Output of a DFT surrogate for possibly hypothetical materials (not simulated directly).

With ML-r²SCAN+U+rVV10, we obtain for FeCuF₂Cl₂ [P1, triclinic] a predicted band gap E_g of 0.74 eV.

With ML-DFT (r2SCAN), we obtain for PdNiIn₆Zn₂Sr₄ [Pm, monoclinic] a predicted band gap E_g of 0.00 eV.